tetragonal C5H12N8O8 [I-4], W substitutional on N, growth conditions most conducive to defect formation / ML-r2SCAN with HSE06 band edges (remark: further charges may be stable) / defect formation energy with E_F halfway between the VBM and CBM 5.54 eV
rhombohedral Rb3H6TeO6Br3 [R-3c] / ML-hybrid DFT (HSE06) / optical dielectric constant 2.54